Compound  Symmetry  Case  Functional  Remark  Result
cadmium germanium arsenide (CdGeAs2)  Pna21  -  ML-HSE06 with spin-orbit coupling  -  predicted electronic band gap 0.5 eV
MgV3O7  Pmmn  (001) surface  ML-r²SCAN  -  S adsorption energy (r2SCAN) 0.0 eV
K0.5Na0.5NbO3/silver niobate on NdScO3(001)  -  -  an ML model of a dielectric-dependent hybrid + SOC  this method failed a lab check  ΔEv (K0.5Na0.5NbO3 relative to AgNbO3) -0.6 eV
SrNb4S8  P63/mmc  single Sr ↔ Nb site swap, charge: 0  ML-r²SCAN  -  antisite pair formation energy (nearby sites) 4.9 eV